Estimates, from a fitted model

Each compound, then its ML-estimated lattice constant a [Å]
TmSbPd2 (I4/mmm, tetragonal) is 6.5
Y12Fe1.04B3.96 (I4/mmm, tetragonal) is 8.9
FeGe2(CN)6 (P-3, trigonal) is 7.7
Sn5Si0.23P0.77B2 (I4/mcm, tetragonal) is 8.3
K15Ge4 (I-43d) is 10.4
CuCr1.49Ti0.51Se4 (Fd-3m, cubic) is 10.3
NaCoBr3C6N6 (P312, trigonal) is 9.3
V0.8H0.2C0.87 (Fm-3m, cubic) is 5.31